Values estimated by a neural network for real and hypothetical materials (not first-principles results):

With ML-r²SCAN, we obtain for tetragonal Y<sub>4</sub>MnZn<sub>3</sub> (P4/mmm) a lowest plasmon of 12.6 eV.
With ML-r²SCAN, we obtain for orthorhombic Sm<sub>2</sub>Al<sub>18</sub>Cr<sub>3</sub>Tc (Pmmm) a lowest plasmon of 16.0 eV.
Calculations on Mg2IrBi2 (Ibam) with ML-r²SCAN yield a lowest plasmon of 14.4 eV.
With ML-r²SCAN, we obtain for tetragonal Y<sub>2</sub>NiGe<sub>4</sub>Pd<sub>3</sub> (I4/mmm) a lowest plasmon of 15.5 eV.
Calculations on cubic MnAuBi (F-43m) with ML-r²SCAN yield a lowest plasmon of 12.3 eV.
With ML-r²SCAN, we obtain for monoclinic Ca<sub>3</sub>Au<sub>3</sub>Zn<sub>8</sub> (Pm) a lowest plasmon of 11.3 eV.
With ML-r²SCAN, we obtain for tetragonal CeSb (P4/mmm) a lowest plasmon of 13.7 eV.
Calculations on Ba2Pd6GeBi (C2/m) with ML-r²SCAN yield a lowest plasmon of 9.7 eV.